Output of a DFT surrogate for known or invented materials (not simulated directly):

Compound & Symmetry & Method & m$_e$* [m0] \\
\hline
CsPaGeO5 & C2/c & ML-r²SCAN & 37 \\
Li$_6$O$_{11}$Sr$_3$V$_2$ & Pmma & ML-r²SCAN & 10 \\
InK$_2$Te$_4$YZn & P-1 & ML-r2SCAN+rVV10 & 0.6 \\
Pt$_2$Sn$_2$TaY & I-42d & ML-r²SCAN & 0.8 \\
RbTlO2 & I-42d & ML-r²SCAN & 0.3 \\
ordered Mg$_{0.5}$Cd$_{0.5}$S & Pmn2$_1$ & ML-r2SCAN+rVV10 & 0.24 \\
CuFeRh4O8 & F-43m & ML-r2SCAN+U & 5 \\
F$_{13}$Hf$_2$Na$_5$ & C2/m & ML-r²SCAN & 0.7 \\
CaF$_2$SSeSrTl$_2$ & P4/nmm & ML-r²SCAN & 0.3 \\
CrLu$_2$O$_8$Sn & C2/c & ML-r2SCAN+U & 4 \\
C$_{17}$H$_{17}$FO$_2$ & P-1 & ML-r2SCAN+rVV10 & 8 \\
C28H28Br2N4O10Zn & P-1 & ML-r2SCAN+rVV10 & 8 \\
MnOSeSr & Pnma & ML-r²SCAN & 0.5 \\
Mg$_3$MoO$_9$Te & P-3m1 & ML-r2SCAN+rVV10 & 1.7 \\
Li$_4$O$_5$Te & P-1 & ML-r²SCAN & 0.7 \\
Er1 F6 Mo1 & P312, #149 & ML-r2SCAN+U & 1.9 \\
Bi$_2$Pb$_3$Te$_6$ & C2/m & ML-r2SCAN+rVV10 & 0.18 \\
Br$_{25}$GaSn$_3$Sr$_9$ & Cm & ML-r2SCAN+rVV10 & 1.3 \\
CeKO$_2$ & R-3m & ML-r2SCAN+U & 1.2 \\
OPoS & P2$_1$/m & ML-r2SCAN+rVV10 & 0.3 \\
AcCoO$_{18}$Sb$_7$ & P4$_1$2$_1$2 & ML-r²SCAN & 0.7 \\
Li$_2$NiO$_{10}$Si$_4$ & P-1 & ML-r2SCAN+U & 20 \\
potassium bismuthide (K$_3$Bi) & P6$_3$/mmc & ML-r2SCAN+rVV10 & 0.11 \\
Rb2Na2Al5H2Cl19 & Cm & ML-r2SCAN+rVV10 & 0.8 \\